- SrNb4O6 (001) on a 6H SiC (10-10) substrate: ML-r2SCAN+rVV10 (remark: this method failed a lab check) W_sep 2.19 J m⁻²
- orthorhombic MnSbTe3 (Pnma): ML-r2SCAN+rVV10 predicted band gap 0.00 eV
- Ag (001)/CuAl2-type Ni2B (101) interface: ML-r2SCAN+rVV10 (remark: this method failed a lab check) W_sep 2.73 J m⁻²
- monoclinic MgSn5Te6 (C2/m): ML-DFT-HSE06 predicted band gap 0.22 eV